Estimated by a model fitted to DFT

ML-r2SCAN+rVV10 run on tetragonal MnGa(001) deposited on hexagonal MoS₂(0001) (remark: this method failed a lab check: work of separation) finished: work of separation W_sep = 1.5 J/m^2
ML-r2SCAN+rVV10 run on tetragonal CuAu(001) deposited on body-centered cubic V(100) finished: work of separation W_sep = 4.9 J/m^2
ML-r2SCAN+rVV10 run on orthorhombic Ta₅B₆(010) deposited on tetragonal GeO₂(100) (remark: this method failed a lab check: work of separation) finished: work of separation W_sep = 2 J/m^2
ML-r2SCAN+rVV10 run on γ-Ni(111) deposited on monoclinic Co₂Al₉(001) finished: work of separation W_sep = 4.1 J/m^2